Surrogate-model predictions

When Zn on the Ge sublattice in the first coordination shell of substitutional Pt on the Ge site in diamond-cubic Ge is calculated with ML-predicted HSE06, the neutral-state association energy is 1.11 eV. When the Ba_Zr-F_O pair in monoclinic ZrO2 is calculated with estimated HSE06, the binding energy (positive if they attract) (Fermi level at mid-gap) is 0.9 eV.